| Formula | Functional | Result |
|---|---|---|
| I4/mmm SrO2(001) on I-42d SiO2(110) | ML-r2SCAN+rVV10 with HSE06 band edges | valence-band offset (SrO$_2$ minus SiO$_2$) 2.4 eV |
| orthorhombic SiS$_2$(100) covered by SiO$_2$(110) (I$\bar{4}$2d) | ML-r2SCAN+rVV10 with HSE06 band edges | valence-band offset (SiO$_2$ minus SiS$_2$) -2.7 eV |